Machine-learning estimates, not calculations

We ran ML-predicted HSE06 on an extra, interstitial hydrogen atom paired with a lithium interstitial in bulk 2H-MoS2 (remark: shallow levels aren't counted) and found that its +2/0 thermodynamic level (from VBM) is 0.44 eV.
When a complex of N substituting for Si and a Fe atom at an interstitial site in silicon is calculated with ML-HSE06 (remark: shallow levels aren't counted), the position of the 0/-1 level above the VBM is 1.1 eV.
We ran surrogate HSE06 on P interstitial [-1] in zinc-blende AlAs and found that its migration barrier is 1.06 eV.
We ran surrogate HSE06 on the first-neighbour pair formed by the Ag-on-In substitution and the Ni_i defect in zinc-blende InP and found that its binding energy associated with Ag_In(-1) + Ni_i(0) → Ag_In–Ni_i(-1) is 0.9 eV.
When a nearest-neighbor pair of an extra, interstitial H atom and substitutional Nb on the Al sublattice in 2H-AlN is calculated with ML-estimated HSE06 (remark: shallow levels aren't counted), the transition level above valence band (+3/+1) is 1.62 eV.
When a nearest-neighbor pair of a Cr interstitial and Ta substituting for Zr in monoclinic ZrO2 [P21/c] is calculated with surrogate HSE06, the pair binding energy at total charge +4 is -0.46 eV.
We ran ML-predicted HSE06 on O on C's site next to interstitial Ni in C [Fd-3m] and found that its binding energy (positive if they attract) (O_C(0) + Ni_i(+1) → O_C–Ni_i(+1)) is 2.35 eV.
When the Ta_Ga substitutional defect as a nearest neighbour of a single P atom replacing O in β-Ga2O3 is calculated with estimated HSE06, the binding energy (positive if they attract) (P_O(-1) + Ta_Ga(+2) → P_O–Ta_Ga(+1)) is 1.05 eV.
We ran estimated r2SCAN on vacancy-mediated Bi diffusion in TaC [Fm-3m] (rock-salt, on C's site, paired with a vacancy of C) and found that its migration energy is 4.82 eV.
When Sn on Ga's site next to interstitial Li in ZB GaAs is calculated with surrogate HSE06, the energy lowering upon pairing, Sn_Ga(+1) + Li_i(+1) → Sn_Ga–Li_i(+2) is -0.32 eV.
We ran surrogate HSE06 on the Ga_Sn-Ta_Sn pair in tetragonal SnO and found that its association energy for Ga_Sn(0) + Ta_Sn(+1) → Ga_Sn–Ta_Sn(+1) is 0.08 eV.
When the Sc_C-H_i pair in 4H-SiC is calculated with ML-predicted HSE06, the fixed-charge binding energy (q = +2) is 1.09 eV.